SiO$_{2}$/HfO$_{2}$ (amorphous, dipole layer: Be oxide) by ML-r2SCAN meta-GGA (remark: a learned potential made the glass; this method failed a lab check; the HfO2 is largely crystalline) -> threshold-voltage change (ΔV$_{TH}$) 0.05 V
a-Ta$_{2}$O$_{5}$-Ga$_{2}$O$_{3}$-Al$_{2}$O$_{3}$ (37 mol% Ga$_{2}$O$_{3}$ and 25 mol% Al$_{2}$O$_{3}$, balance Ta$_{2}$O$_{5}$) by ML-r2SCAN meta-GGA (remark: a learned potential made the glass) -> formation energy per atom -2.8 eV/atom
Si/In$_{0.1875}$Ga$_{0.8125}$As$_{0.75}$P$_{0.25}$ heterojunction grown on GaAs(110) by ML-HSE06 + SOC (remark: this method failed a lab check) -> band offset VBM(first layer) − VBM(second layer) 0.0 eV
orthorhombic Sc$_{7}$Ga$_{5}$Cu$_{4}$Ni (Pmma, orthorhombic) by ML-r2SCAN meta-GGA -> predicted VBM–CBM gap 0.0 eV
tetragonal Mg$_{3}$BeTe$_{4}$ (I$\bar{4}$2m, tetragonal), Mg-on-Te antisite defect (MgTe) by ML-HSE06 hybrid DFT (remark: further charges may be stable) -> (0/-) defect level above the top of the valence band 2.6 eV
a-Si$_{55}$H$_{22}$N$_{13}$Ta$_{10}$ (2.254 g/cm3) by ML-r2SCAN meta-GGA (remark: a learned potential made the glass) -> dielectric constant κ (static) 14
cubic barium tin oxide (Pm$\bar{3}$m, cubic), one barium and one tin atom with their lattice sites swapped, charge: 0 by ML-r2SCAN meta-GGA -> E$_{f}$ (close antisite pair) 7.7 eV
cubic TiCrTc$_{2}$ (Fm$\bar{3}$m, cubic) by ML-r2SCAN meta-GGA -> compression modulus 239 GPa
Ba0.5Ca0.5Zr0.75Sn0.25O3/SrZrO3 on SrTiO3(001) by an ML model of a dielectric-dependent hybrid + SOC (remark: this method failed a lab check) -> band offset CBM(second layer) − CBM(first layer) -0.1 eV
a-Se$_{81}$As$_{15}$Te$_{4}$ by an ML model of a learned potential -> ρ$_{mass}$ 4.2 g cm⁻³
LuNiSb (F-43m), at 300 K by ML-r2SCAN meta-GGA -> isotopically pure κ$_{ph}$ 12 W m-1 K-1
rhombohedral Sc$_{2}$GaCo(10$\bar{1}$4) surface (R$\bar{3}$, rhombohedral) by an ML model of the study of adsorption in HSE06+D4 (starting from r2SCAN's structures) -> adsorption energy E$_{ads}$ of CO calculated using HSE06 with the D4 dispersion correction -2.9 eV
orthorhombic NH$_{4}$NiNbO$_{4}$·H$_{2}$O (Pmn2$_{1}$, orthorhombic) by ML-HSE06 hybrid DFT -> predicted VBM–CBM gap 4.4 eV
Hf5MgSc3TaC6 (R-3m) by ML-r2SCAN meta-GGA -> predicted VBM–CBM gap 0.0 eV
amorphous Sn56In20Zn12Mo12 oxide by ML-r2SCAN+rVV10 (remark: a learned potential made the glass) -> mass density ρ$_{m}$ 6.5 g cm⁻³
In$_{0.5625}$Al$_{0.1875}$Ga$_{0.25}$As/In$_{0.4375}$Al$_{0.5625}$As heterojunction grown on AlP$_{0.6875}$Sb$_{0.3125}$(001) by ML-HSE06 + SOC (remark: this method failed a lab check) -> band offset VBM(first layer) − VBM(second layer) 0.2 eV